Machine-learning estimates, not calculations

estimated r2SCAN+rVV10 predicts that Pm-3m HoTl(110) on Pm-3n Nb3Ge(110) has a work of separation of 3.2 J/m².
estimated r2SCAN+rVV10 gives P-3m1 Ti2O(0001) on Pnma CsPbBr3(010) (remark: this method failed a lab check: work of separation) a work of separation of 2.1 J/m².
estimated r2SCAN+rVV10 gives a Pd2Si(0001) [P-62m]/Pt3Ge(101) [I4/mcm] stack a work of separation of 3.1 J/m².
estimated r2SCAN+rVV10 predicts that I41md TaP(001) on R-3c LaAlO3(01-12) (remark: this method failed a lab check: work of separation) has a work of separation of 2 J/m².